Surrogate-model predictions

estimated hybrid DFT (HSE06) gives the boron-nitrogen pair (B_{Al}–N_{i}) in alpha-aluminum oxide an E_b ((B_{Al}-N_{i})^- from B_{Al}^0 + N_{i}^-, positive means attraction) of 1.18 eV. ML-predicted hybrid DFT (HSE06) gives the silver-lanthanum pair (Ag_{Hf}–La_{Hf}) in monoclinic hafnia an E_b (neutral defects, positive means attraction) of 1.08 eV. ML-hybrid DFT (HSE06) gives Au migration by the vacancy mechanism in SiC [F-43m] (3C, on C's site, paired with a vacancy of C, charge -1) a migration barrier of 5.16 eV. surrogate hybrid DFT (HSE06) gives the iron-sulfur pair (Fe_{Zr}–S_{O}) in monoclinic zirconium dioxide [#14] (remark: shallow levels aren't counted) a transition level ε(4+/3+) measured from the VBM of 1.13 eV. ML-hybrid DFT (HSE06) predicts that the lithium-silicon pair (Li_{i}–Si_{i}) in diamond cubic silicon [#227] has an E_b ((Li_{i}-Si_{i})^- from Li_{i}^+ + Si_{i}^- + e⁻, positive means attraction) of 1.42 eV.